Approximate values: calculated results with some random noise added.

The approximate r²SCAN prediction for the energy of the lowest-lying structure found with net charge +1 and pair distance 5.45 Å, referenced to the closest pair of a substitutional sulfur atom complexed with a substitutional indium atom in Si is about 1.15 eV.
Based on approximate r²SCAN, the upper-bound estimate of the three-dimensional migration energy barrier for diffusion of interstitial copper in β-Ga2O3 (C2/m, no. 12, 2+ charge state, unpaired electrons: 1) is estimated at about 1.59 eV.
Approximate HSE06 puts the trap level E_t − E_v (+/0) for an oxygen interstitial defect complexed with a carbon-for-nitrogen substitution in beta-Si3N4 at 1.73 eV.
Next is a titanium-for-silicon substitution complexed with a phosphorus-for-silicon substitution in 4H-SiC, where approximate r²SCAN puts the trap level E_t − E_v (+/0) at about 2.65 eV.
For reference, the approximate HSE06 binding energy (neutral defects, energy released on pairing) for a monovacancy complexed with a substitutional sulfur atom in Ge is about 2.50 eV.
Question: For a sodium-for-zinc substitution complexed with a nitrogen-for-oxygen substitution in ZnO, what is the metastable trap level E_t − E_v (0/-) in approximate r²SCAN? Answer: 0.64 eV.
With approximate r²SCAN, the binding energy ((Zr_Hf-V_Hf)⁰ formed from Zr_Hf⁰ + V_Hf⁰, energy released on pairing) for the hafnium vacancy complexed with a zirconium-for-hafnium substitution in monoclinic HfO2 (P2_1/c, no. 14) (remark: the host may rearrange around Zr_Hf–v_Hf(0); the host may rearrange around v_Hf(0)) is about 0.4 eV.
Next is the hafnium vacancy in monoclinic HfO2 (P2_1/c, no. 14) (remark: the host may rearrange around v_Hf(0); the host may rearrange around v_Hf(-1)), where approximate HSE06 puts the trap level E_t − E_v (0/-) at 2.01 eV.
In the approximate r²SCAN with HSE06 band edges description of the LaRu2/6H-SiC(0001) contact (remark: this method failed its lab check), the φ_Bp is 2.15 eV.
Using approximate HSE06, we find that the binding energy (Fermi level in the middle of the gap, energy released on pairing) for an oxygen self-interstitial complexed with a zirconium-for-hafnium substitution in ferroelectric orthorhombic HfO2 is 0.01 eV.
With the approximate PBE0 functional, the binding energy ((Na_Ca-V_F)²⁻ formed from Na_Ca⁻ + V_F⁻, energy released on pairing) for Na on Ca's site next to a vacancy of F in CaF2 (Fm-3m) works out to -0.99 eV.
